# A fitted model's guesses (not first-principles results)

| Compound | Symmetry | Method | Shear modulus μ [GPa] |
|---|---|---|---|
| tetragonal ScBe₅V₁₆Zn₂ | I4/mmm | ML-r²SCAN | 63 |